| Crystal | Symmetry | System | Functional | Remark | Result |
|---|---|---|---|---|---|
| zinc diphosphide | P2_1/c | oxygen replacing phosphorus (O_{P}) | ML-HSE | further charges may be stable | E(+/0) - E_VBM 0.4 eV |
| Mg9Ta16Ti8NbFe2 | P3m1 | - | ML-r²SCAN | - | plasma frequency ωp 2.3 eV |